These calculated values have been blurred a little, so none is exact

Crystal  Space group  Case  Theory  Remark  Result
polar orthorhombic hafnium oxide  Pca21, orthorhombic  scandium-nitrogen pair (Sc_Hf–N_O)  approximate HSE06  -  transition level below conduction band (+2/+1) 4.27 eV
3C-silicon carbide  -  boron-aluminum pair (B_C–Al_Si)  approximate HSE06  Al_Si(0) may not be converged  binding energy (positive if they attract) (between neutral defects) 0.53 eV
α-Al2O3  R-3c  N on O's site next to Y on Al's site  approximate HSE06  the host may rearrange around N_O–Y_Al(+3)  binding energy (positive if they attract) (N_O(+3) + Y_Al(0) → N_O–Y_Al(+3)) 0.74 eV